{"compound": "monoclinic AsLiMg₂S₄Sc₂", "space_group": "C2/m", "system": "V_Li, Δμ at the growth limit of lowest defect ΔHf", "method": "ML-r²SCAN with HSE06 band edges", "remark": "further charges may be stable", "formation energy (EF = Eg/2) [eV]": 0.31}
{"compound": "monoclinic As₂ClOY₃", "space_group": "C2/m", "system": "As_O, Δμ at the growth limit of lowest defect ΔHf", "method": "ML-r²SCAN with HSE06 band edges", "remark": "further charges may be stable", "formation energy (EF = Eg/2) [eV]": 1.92}
{"compound": "tetragonal O₅SSn₂", "space_group": "P4̄2₁c", "system": "Hᵢ, Δμ at the growth limit of lowest defect ΔHf", "method": "ML-r²SCAN with HSE06 band edges", "remark": "further charges may be stable", "formation energy (EF = Eg/2) [eV]": 1.45}
{"compound": "rhombohedral Al₇GaO₁₂", "space_group": "R3̄", "system": "Mg_Ga", "method": "an ML model of the study of a defect (r²SCAN, against HSE06's band edges, with one trapped carrier's self-interaction removed)", "remark": "further charges may be stable", "defect formation enthalpy at mid-gap EF under the growth conditions most favourable to the defect [eV]": -0.30}
{"compound": "HfSi2SnS8", "space_group": "P4332", "system": "Nb on Hf's site", "method": "an ML model of the study of a defect (r²SCAN, against HSE06's band edges)", "remark": "further charges may be stable", "defect formation enthalpy at mid-gap EF under the growth conditions most favourable to the defect [eV]": 0.53}
{"compound": "orthorhombic AgNbRb₂S₄", "space_group": "Fddd", "system": "W_Nb, Δμ at the growth limit of lowest defect ΔHf", "method": "ML-r²SCAN+rVV10 with HSE06 band edges", "remark": "further charges may be stable", "formation energy (EF = Eg/2) [eV]": 0.77}
{"compound": "rhombohedral B₆Ba₂CoO₁₂", "space_group": "R3̄", "system": "Hᵢ, Δμ at the growth limit of lowest defect ΔHf", "method": "ML-r²SCAN with HSE06 band edges", "remark": "further charges may be stable", "formation energy (EF = Eg/2) [eV]": 1.65}
{"compound": "trigonal GeO₄Si", "space_group": "P3₁21", "system": "Hᵢ, Δμ at the growth limit of lowest defect ΔHf", "method": "ML-r²SCAN with HSE06 band edges", "remark": "further charges may be stable", "formation energy (EF = Eg/2) [eV]": 0.91}